The numbers that follow are not calculations or measurements: all are machine-learned estimates of what the specified method would give. Some random noise has been added.

At the surrogate r2SCAN level, the dopant segregation energy (positive if the dopant prefers the semiconductor interior to every interface site) for a substitutional In atom in the interfacial region of EuSi₂ (ThSi2 type)/Si(001) (remark: an idealized interface) is about -1.5 eV.
In this work, the interfacial dopant segregation energy for the Cu (fcc)/Ge(110) heterointerface hosting the P-on-Ge substitution (remark: an idealized interface) at the surrogate r2SCAN level is -0.8 eV.
Method: surrogate r2SCAN; property: dopant segregation energy; structure: the C-on-Si substitution at the junction of TiAl₃ and Si(001) (remark: an idealized interface); value: -0.6 eV.
With the surrogate r2SCAN functional, the segregation energy (negative when the best interface site is more stable than a site inside the semiconductor) for an interstitial Au atom at the a-Ga₂O₃/Si₃Ge(001) interface (remark: an idealized interface; a learned potential made the glass) works out to -1.71 eV.
In surrogate r2SCAN, the segregation energy (negative when the best interface site is more stable than a site inside the semiconductor) associated with interstitial N at the buried interface of ScIr-covered Si(110) (remark: an idealized interface) is about -1.37 eV.
Based on surrogate r2SCAN, the minimum segregation energy (interface minus semiconductor interior, at the most favourable site) for interstitial Ti at the interface of Si(001) with an overlayer of a-Sc₀.₆La₀.₄O₁.₅ (remark: an idealized interface; a learned potential made the glass) is estimated at -1.9 eV.
Our surrogate r2SCAN estimate of the interface segregation energy (referenced to the dopant inside the semiconductor, negative if the best interface site attracts it) for C at an interstitial site located at the Si(110)/ZrSi boundary (remark: an idealized interface) is -2.45 eV.
Note that the surrogate r2SCAN energy of segregation (dopant at the optimal interface site minus dopant in the semiconductor) for interstitial Li at the junction of a-Ba₀.₈La₀.₂O₁.₁ and Si(001) (remark: an idealized interface; a learned potential made the glass) is -0.5 eV.
With exchange and correlation described by surrogate r2SCAN, the segregation energy (energy change on moving the dopant from inside the semiconductor to its most stable interface site) for one Ag atom in an interstitial position at the plane of contact between Y₅Ge₃ and Si(001) (remark: an idealized interface) is about -3.1 eV.
For Zn at an interstitial site at the plane of contact between Pt₂Ge and Si(001) (remark: an idealized interface), surrogate r2SCAN gives the segregation energy (minimum dopant energy over interface sites minus its energy within the semiconductor) as about -2.19 eV.
With surrogate r2SCAN, the best-site segregation energy for the PtGe/Si(001) heterointerface hosting one Bi atom in place of a host Si atom (remark: an idealized interface) is about -0.8 eV.
Next is one H atom in an interstitial position in the interfacial region of ErSi (CrB type)/Si(110) (remark: an idealized interface), where surrogate r2SCAN puts the minimum segregation energy (interface minus semiconductor interior, at the most favourable site) at -1.7 eV.
Density functional theory with surrogate r2SCAN puts the segregation energy (negative when the best interface site is more stable than a site inside the semiconductor) for the N interstitial located at the Si(001)/BeAu (relaxed from COD 1510595) boundary (remark: an idealized interface) at -1.25 eV.
Q: What is the surrogate r2SCAN segregation energy (negative when the best interface site is more stable than a site inside the semiconductor) for one W atom in an interstitial position at the interface between a-Tm₀.₉Zn₀.₁O₁.₄₅ and Ge(001) (remark: an idealized interface; a learned potential made the glass)? A: -7.9 eV.
The surrogate r2SCAN result for the interface segregation energy (lowest-energy interface site minus semiconductor bulk site) of substitutional B at the plane of contact between Zn and SiGe(110) (remark: an idealized interface) is -0.5 eV.
Note on W at an interstitial site in the interfacial region of Hf₅Ge₃/Si(110) (remark: an idealized interface): segregation energy per atom (most stable interface position minus a position inside the semiconductor) with surrogate r2SCAN is -4.14 eV.
